Surrogate-model predictions

Calculations on the P-Cr pair (P_{Si}–Cr_{i}) in c-Si with ML-estimated DFT-HSE06 yield a pairing energy for (P_{Si}–Cr_{i}) (q = +2) formed from P_{Si} (q = +1) + Cr_{i} (q = +1) (energy released on pairing) of -0.44 eV.

Calculations on the B-Ba pair (BGa–BaGa) in wurtzite GaN (space group P6_3mc, No. 186) with surrogate DFT-HSE06 yield a pairing energy for (B_{Ga}–Ba_{Ga}) (q = +1) formed from B_{Ga} (q = 0) + Ba_{Ga} (q = +1) (energy released on pairing) of 1.22 eV.

With ML-predicted DFT-HSE06, we obtain for the Mn-Si pair (MnAl–SiAl) in theta-Al2O3 a pairing energy for (Mn_{Al}–Si_{Al}) (q = -2) formed from Mn_{Al} (q = -1) + Si_{Al} (q = -1) (energy released on pairing) of -0.03 eV.

With ML-DFT-HSE06, we obtain for the Mn-Na pair (Mn_{Hf}–Na_{i}) in m-HfO2 a pairing energy for neutral pair from neutral constituents (energy released on pairing) of 4.41 eV.

With ML-DFT-HSE06, we obtain for Li on Hf's site next to a vacancy of Hf in HfZrO4 (space group Pc) (an ordered alloy) a pairing energy for (Li_{Hf}–Va_{Hf}) (q = -4) formed from Li_{Hf} (q = -3) + Va_{Hf} (q = -1) (energy released on pairing) of 0.5 eV.

With estimated DFT-HSE06, we obtain for C on Si's site next to interstitial Ni in 4H-SiC (space group P63mc) a pairing energy for (C_{Si}–Ni_{i}) (q = 0) formed from C_{Si} (q = 0) + Ni_{i} (q = 0) (energy released on pairing) of 1.02 eV.

Calculations on the Se-F pair (Se_{C}–F_{i}) in C (space group Fd-3m, No. 227) with ML-estimated DFT-HSE06 yield a pairing energy for EF at the CBM (energy released on pairing) of 0.51 eV.

With ML-predicted DFT-HSE06, we obtain for the Cl-In pair (ClO–InZn) in zincite (ZnO) a pairing energy for (Cl_{O}–In_{Zn}) (q = +2) formed from Cl_{O} (q = +1) + In_{Zn} (q = +1) (energy released on pairing) of -0.79 eV.

Calculations on Sn on Al's site next to Te on N's site in wurtzite AlN (space group P63mc) with ML-predicted DFT-HSE06 yield a pairing energy for (Sn_{Al}–Te_{N}) (q = 0) formed from Sn_{Al} (q = -1) + Te_{N} (q = +1) (energy released on pairing) of 1.36 eV.

Calculations on Al on Zr's site next to Ba on Zr's site in monoclinic ZrO2 (space group P21/c) with ML-estimated DFT-HSE06 yield a pairing energy for neutral pair from neutral constituents (energy released on pairing) of 1.89 eV.

Calculations on Na on Ga's site next to Se on As's site in zinc-blende GaAs (space group F-43m) with surrogate DFT-HSE06 yield a pairing energy for neutral pair from neutral constituents (energy released on pairing) of 2.11 eV.

Calculations on the Li-O pair (Li_{In}–O_{i}) in bixbyite In2O3 with estimated DFT-HSE06 yield a pairing energy for (Li_{In}–O_{i}) (q = +1) formed from Li_{In} (q = 0) + O_{i} (q = +1) (energy released on pairing) of 2.18 eV.

With ML-DFT-HSE06, we obtain for the Cd-O pair (Cd_{Ga}–O_{i}) in β-Ga2O3 a pairing energy for (Cd_{Ga}–O_{i}) (q = -1) formed from Cd_{Ga} (q = -1) + O_{i} (q = 0) (energy released on pairing) of 0.12 eV.

With ML-DFT-HSE06, we obtain for the Na-Si pair (NaIn–SiGa) in ZnGaInO4 (space group P2/m, No. 10) (long-range-ordered alloy) a pairing energy for neutral pair from neutral constituents (energy released on pairing) of 2.99 eV.

Calculations on the La-Te pair (LaSi–TeN) in beta-Si3N4 (space group P6_3/m, No. 176) with ML-estimated DFT-HSE06 yield a pairing energy for (La_{Si}–Te_{N}) (q = +2) formed from La_{Si} (q = +1) + Te_{N} (q = +1) (energy released on pairing) of 1.85 eV.